Predictions of a model fitted to DFT for known or invented materials

Calculations on Zn2Si3O8 in P4332 with ML-r2SCAN, quasi-harmonic to first order yield a mean linear thermal expansion coefficient at 300 K from r2SCAN of 4.3 ×10⁻⁶ K⁻¹. Calculations on SrAc5Te8 in I-4 with ML-HSE06 yield a predicted band-gap energy of 0.00 eV.